Machine-learning estimates, not calculations

Task: estimate the surrogate hybrid DFT (HSE06) result for a pair made of an Al substitutional on Ge and a C substitutional on O in rutile GeO2 (P42/mnm, no. 136).
Answer: binding energy E_b ((Al_Ge-C_O)′′′ formed from Al_Ge′ + C_O′′, energy released on pairing) -1.4 eV

Q: What does surrogate hybrid DFT (HSE06) give for La on Zr's site next to interstitial O in monoclinic ZrO2 (P21/c)?
A: The binding energy E_b (neutral pair from neutral constituents, energy released on pairing) is 1.01 eV.

Task: estimate the ML-estimated hybrid DFT (HSE06) result for a pair made of a F substitutional on O and Cu at an interstitial site in α-Al2O3.
Answer: binding energy E_b ((F_O-Cu_i)•• formed from F_O• + Cu_i•, energy released on pairing) -0.23 eV

Task: estimate the surrogate hybrid DFT (HSE06) result for C on O's site next to interstitial Zn in wurtzite ZnO (P63mc) (remark: shallow levels aren't counted).
Answer: ε(+2/+1) − E_v 0.71 eV

Task: estimate the ML-estimated DFT (r2SCAN) result for V_Al-mediated Mn_Al diffusion in wurtzite AlN (P63mc, no. 186) (q = -3).
Answer: migration barrier 2.38 eV

Q: What does ML-predicted hybrid DFT (HSE06) give for a pair made of an As substitutional on Ga and antisite Ga on the N sublattice in hexagonal GaN?
A: The binding energy E_b ((As_Ga-Ga_N)•• formed from As_Ga•• + Ga_N×, energy released on pairing) is 1.42 eV.

Q: What does ML-hybrid DFT (HSE06) give for a pair made of a Ti substitutional on Si and the N vacancy in sinoite (Si2N2O) (remark: shallow levels aren't counted)?
A: The ε(0/−1) − E_v is 3.43 eV.

Task: estimate the estimated hybrid DFT (HSE06) result for a pair made of an Al substitutional on B and a Na substitutional on B in h-BN (remark: shallow levels aren't counted).
Answer: E_c − ε(0/−1) 3.27 eV

Task: estimate the ML-estimated hybrid DFT (HSE06) result for migration of the Ti interstitial in zinc-blende ZnTe (F-43m, no. 216) (q = 0).
Answer: migration barrier 1.2 eV

Q: What does ML-predicted hybrid DFT (HSE06) give for a pair made of a Cl substitutional on Si and a P substitutional on C in 3C-SiC (F-43m, no. 216)?
A: The binding energy E_b ((Cl_Si-P_C)× formed from Cl_Si′ + P_C•, energy released on pairing) is 1.55 eV.

Task: estimate the ML-predicted hybrid DFT (HSE06) result for a pair made of a C substitutional on O and an O self-interstitial in rutile TiO2 (remark: shallow levels aren't counted).
Answer: ε(0/−2) − E_v 2.87 eV

Task: estimate the estimated hybrid DFT (HSE06) result for a pair made of a Re substitutional on La and C at an interstitial site in rhombohedral LaAlO3 (R-3c, no. 167).
Answer: binding energy E_b ((Re_La-C_i)••••••• formed from Re_La••• + C_i••••, energy released on pairing) -0.91 eV